Output of a DFT surrogate for real and hypothetical materials.

When the La_Mg + Mg_La antisite pair in monoclinic lanthanum magnesium gallium arsenide La12Mg51Ga2As8 [C2/m, #12] (charge: 0) is calculated with ML-r2SCAN meta-GGA, the swap energy ΔE_swap for two nearby atoms is 1.31 eV.

We ran ML-r2SCAN meta-GGA on the P_Se + Se_P antisite pair in monoclinic Te4PSe5 [C2/m, #12] (charge: 0) and found that its swap energy ΔE_swap for two nearby atoms is 0.72 eV.

When the Mo_Ag + Ag_Mo antisite pair in monoclinic silver molybdenum silicide Ag2Mo3Si4 [P21/c, #14] (charge: 0) is calculated with ML-r2SCAN meta-GGA, the swap energy ΔE_swap for two nearby atoms is 2.08 eV.

We ran ML-r2SCAN+rVV10 on the Te_Cd + Cd_Te antisite pair in cubic AlCd4PTe4 [F-43m, #216] (charge: 0) and found that its swap energy ΔE_swap for two nearby atoms is 3.48 eV.